Rough figures, taken from calculations and perturbed at random

[approximate HSE06] α-Al2O3 (space group R-3c), complex of a vacancy left by a missing O atom and Cl on the O sublattice at nearest-neighbour separation: (+2/+1) level measured from the valence band maximum = 3.77 eV
[approximate HSE06] HfO2 (space group Pca21), C on O's site next to Ta on Hf's site: -1/-3 transition level relative to the CBM (downward) = 1.07 eV
[approximate HSE06] beta-Si3N4, C_Si-V_Si pair (remark: C_Si–v_Si can rearrange into a lower defect; v_Si can rearrange into a lower defect): binding energy of the neutral pair = 1.91 eV
[approximate HSE06] β-Ga2O3, Cl at a site normally held by O directly beside the Ti-on-Ga substitution: binding energy evaluated at the conduction band's bottom = 0.23 eV
[approximate HSE06] wurtzite AlN, Sc_Al-Ti_Al complex: transition level for 0/-1 relative to the VBM = 4.46 eV
[approximate HSE06] 4H-SiC, Cl_C-H_i pair (remark: Cl_C–H_i(+4) may not be converged): energy gain upon Cl_C(+3) + H_i(+1) → Cl_C–H_i(+4) = -0.82 eV
[approximate HSE06] quartz (SiO2) (space group P3221), Li at an interstitial site immediately neighbouring N occupying one O site: binding energy for E_F pinned at the valence band's top = -1.3 eV
[approximate r2SCAN] litharge-type SnO, -1 state of As in interstitial configuration: hopping barrier for long-range diffusion (within the (0 0 1) plane) = 0.45 eV